At the ML-r2SCAN level, NiIn3 (Pm-3m) shows a crystal binding energy relative to isolated atoms of 3.0 eV atom⁻¹.
At the ML-r²SCAN+U level, the (011) face of B2FeO4 (Imma) shows an estimated surface electronic gap of 2.5 eV.
At the ML-r2SCAN level, SrMgPt2Ga4 (Amm2) shows a mean acoustic wave velocity of 2.2 km/s.
At the ML-r2SCAN level, Ta2Cr4Zn3N3 (C2/c) shows a ρλ along the worst axis of 95 ×10⁻¹⁶ Ω m².
According to ML-r²SCAN+rVV10, the zirconium(0001)/pseudobrookite-type tantalum(V) nitride (110) interface has a film–substrate separation of 1.3 Å.
According to ML-r2SCAN, the (11-23) face of ZnInHfN3 (R-3m) has an estimated surface electronic gap of 1.1 eV.
According to ML-r²SCAN+U, BaSr10Lu3Fe7O31 (Cmce) has a current spin polarization of 98 %.
According to ML-r2SCAN, BaAu2Ga6 (P4/mmm) has a crystal density of 8.4 g/cm^3.